About these data: all values are estimated by a machine-learned model of the named method and are neither calculated nor measured. Some random noise has been added.

Question: For the silicon–chlorine complex (Si_Ga–Cl_As) in CuAu-I ordered In₀.₅Ga₀.₅As (P-4m2, No. 115, ordered alloy structure), what is the binding energy E_b for neutral pair from neutral constituents (isolated defects minus complex) in ML-predicted DFT-HSE06? Answer: about -0.1 eV.
We report the ML-predicted r²SCAN+rVV10 separation energy per unit area (after relaxation, impurity kept on the side that minimizes the energy) for an interface holding 12.2 atoms of sulfur per square nanometre between Sn (100) and Ta2O5 (100) (remark: this method failed a lab check: a work of adhesion's change between two substrates) as about 0.4 J/m^2.
The ML-predicted DFT-r2SCAN data give the best-site segregation energy for nitrogen substituting for Si at the interface between Na and Si (110) (remark: an idealized interface) as -2.6 eV.
In ML-predicted DFT-r2SCAN, the interfacial segregation energy (energy at the preferred interface site, taking the semiconductor interior as zero) associated with substitutional zinc on the Si site at the buried interface of Y3Au2-covered Si (001) (remark: an idealized interface) is -2.5 eV.
We consider the In (101)/ZrSi2 (001) junction incorporating fluorine at an areal density of 2.7 nm^-2 (remark: not checked against measurements), for which the ML-predicted DFT-r2SCAN relaxed separation energy per unit area is 0.94 J/m^2.
As for the Ir (111)/OsB2 (110) interface with 6.0 manganese atoms per square nanometre (remark: this method has passed no lab check, and failed one on pairs that react), the relaxed separation energy per unit area with ML-predicted r²SCAN+rVV10 comes out at 4.25 J/m^2.
We consider a vacancy of Ga next to Ag on Zn's site in InGaZnO4 (P2/m, an ordered alloy), for which the ML-predicted DFT-HSE06 binding energy (positive if they attract) (between neutral defects) is 1.11 eV.
Result for a P substitutional next to Ni in an interstitial position (P_Ge–Ni_i) in germanium, ML-predicted DFT-HSE06 level, binding energy (positive if they attract) (between neutral defects): 0.4 eV.
For a complex of one vacancy and three In and one Bi on adjoining lattice sites in diamond cubic silicon (Fd-3m), the vacancy-dopant cluster binding energy (amount by which the neutral cluster lies below all its isolated neutral parts) expected from ML-predicted DFT-HSE06 is 6.4 eV.
For the In_{Si}–C_{i} complex in zincblende SiGe (atomically ordered alloy), we find the ML-predicted DFT-HSE06 pair binding energy (neutral pair from neutral constituents, positive = bound) to be 0.9 eV.
Entry for the chlorine interstitial at the interface that Ge (110) forms with TaC (remark: an idealized interface): ML-predicted DFT-r2SCAN energy of segregation (dopant at the optimal interface site minus dopant in the semiconductor) = about -2.49 eV.
For the E_bind (positive means attraction) for neutral pair from neutral constituents of an interstitial Au atom next to an interstitial Mo atom (Auᵢ–Moᵢ) in diamond-cubic Ge, ML-predicted DFT-HSE06 yields 1.1 eV.
Next is the (Be_Ga + Pd_i) complex in zincblende GaP (F-43m, no. 216), where ML-predicted DFT-HSE06 puts the association energy (neutral defects, positive means attraction) at 1.7 eV.
Evaluating the segregation energy (dopant energy at the best interface site minus that inside the semiconductor) for an interstitial nickel atom at the boundary between Si (111) and a film of TiOs (remark: an idealized interface) with ML-predicted DFT-r2SCAN gives -1.9 eV.
ML-predicted r²SCAN+rVV10 | the Mg (0001)/Ti2N (111) boundary decorated with 11.7 hydrogen atoms per square nanometre (remark: this method has passed no lab check, and failed one on pairs that react) | relaxed separation work | about 1.2 J/m^2
Applied to Au (001) bonded to Sc2O3 (110) with 5.9e14 atoms/cm² of hydrogen in between (remark: this method failed a lab check: a work of adhesion's change between two substrates), ML-predicted r²SCAN+rVV10 gives the relaxed separation work as 1.1 J/m^2.
